We used a machine-learned model to estimate what the named method would give for every value below; these are not calculations or measurements. Some random noise has been added.

In ML-predicted HSE06, the interstitial trapping energy (energy before capture minus energy after, neutral charge states throughout) associated with the B4V cluster in Ge (Fd-3m) with a single Nb interstitial attached is 4.79 eV.
Turning to the interface between Au(111) and rutile-type SnO2(110) containing Mg at an areal density of 3.5 nm^-2 (remark: not checked against measurements), the ML-predicted r2SCAN relaxed separation energy per unit area amounts to about 1.26 J/m2.
Based on ML-predicted r2SCAN, the segregation energy (energy change on moving the dopant from inside the semiconductor to its most stable interface site) for an interstitial O atom sitting between the W5Si3 film and the Si(111) surface (remark: an idealized interface) is estimated at -0.5 eV.
What does ML-predicted r2SCAN give for the solute segregation energy (energy with the dopant at its preferred interface site less that with it in the semiconductor) of one N atom in place of a host Si atom at the junction of Sc2Pt and Si(001) (remark: an idealized interface)? -3.0 eV.
As for the Ag interstitial bound to the Se3V cluster in silicon, the neutral-interstitial binding energy with ML-predicted HSE06 comes out at about 2.9 eV.
At the ML-predicted r2SCAN level, the dopant segregation energy (best interface site relative to the semiconductor interior, negative if the interface is preferred) for the C interstitial at the Mg/SiGe(001) interface (remark: an idealized interface) is -2.2 eV.
Using ML-predicted r2SCAN, we find that the relaxed work of separation for Zr(0001) bonded to Ti-ended TiB2(0001) (aluminium diboride structure) with 4.9 N atoms per square nanometre in between (remark: not checked against measurements) is about 4.4 J/m².
Result for the Au_i defect at the interface that Si(001) forms with amorphous Mg0.8Al0.2O1.1 (remark: an idealized interface; a learned potential made the glass), ML-predicted r2SCAN level, interface segregation energy (referenced to the dopant inside the semiconductor, negative if the best interface site attracts it): -1.1 eV.
Using ML-predicted HSE06, we find that the trap binding energy (last interstitial only, all species neutral, positive if trapped) for the Li_i defect added to the Se3V complex in germanium is 1.6 eV.
Method: ML-predicted HSE06; property: neutral complex binding energy; structure: a substitutional S atom immediately neighbouring interstitial Co in germanium; value: about 1.56 eV.
The ML-predicted r2SCAN prediction for the relaxed work of adhesion of the Hf(0001)/rock salt-type LiCl(001) interface with N at a coverage of 1.20 ML (remark: not checked against measurements) is 0.1 J/m².
